monoclinic AgCl3NaTl (#11)
functional: ML-r2SCAN+rVV10 shifted to the HSE06 gap
direct absorption at 589 nm: 0 per μm

monoclinic Br6NaSb (#5)
functional: ML-r2SCAN+rVV10 shifted to the HSE06 gap
direct absorption at 589 nm: 1 per μm